Machine-learning estimates, not calculations

Crystal	Symmetry	Case	Method	Remark	Result
4H-SiC	-	complex of substitutional O on the C sublattice and a Cu atom at an interstitial site	ML-estimated HSE06	-	binding energy, neutral complex from neutral partners 1.71 eV
HfO2	Pca21	N occupying one O site in the first coordination shell of a single Sc atom replacing Hf	estimated HSE06	shallow levels aren't counted	+3/+2 level below the conduction band minimum 4.74 eV